Estimates, from a fitted model

compound | ML-estimated enthalpy of formation from the elements [eV/at.]
Pd₂TiAl: -0.70
HoBrO: -3.29
LaCr₂: 0.15
Cr₄Fe₂O₁₅: -1.64
RuSiP₆: -0.43
MnRuO4: -1.46
TiTe₇O₁₂: -1.34
HoAl3GaCo2: -0.56
ordered Al₀.₂₅Ga₀.₇₅: -0.05
Be9Zn: -0.04
ErAsO₄: -2.72
P₀.₁₅W₀.₈₅Se₂: -0.54
HfFe₂O₄F₂: -2.66
Ag₂ZnPdSe₄: -0.32
SmInS3: -1.54
YAs2: -1.05
Cs2Cl6O: -1.13
VGe₂: -0.17
LuBiSe₃: -1.12
RbSnCl3F6: -1.84
CeMgTiCo2Si3: -0.66
HoCrAs₂: -0.94
Sr5P3H: -1.11
Ge₂RuSn: -0.20
SmMoN₃: -0.99
Rb₂PdCl₄: -1.65
PbAg3: 0.02
CeFeCu: -0.12
NaIO₂ (Imm2): -1.03
Ba₂SmCr₂O₈: -2.85
Sc₅In₃: -0.53
Sr₂Nd₂ZnW₂O₁₂: -2.93